According to ML-r²SCAN with HSE06 band edges, PdSb deposited on CdZnTe2 (001) (remark: this method failed a lab check) has an n-type barrier height of 0.80 eV. According to ML-r²SCAN+rVV10, HfRu (110) on top of CuAu3 (100) (remark: this method failed a lab check) has an ideal work of separation (W_sep) of 3.85 J/m². According to ML-r²SCAN on a learned potential's paths, O vacancy migration in SrNb2O6 (space group Pbam, no. 55) (ion charge: -2, path: the easiest) has an E_mig of 0.58 eV. According to ML-r²SCAN+rVV10, LaN (100) on top of CdSnAs2 (110) (remark: this method failed a lab check) has an ideal work of separation (W_sep) of 0.87 J/m².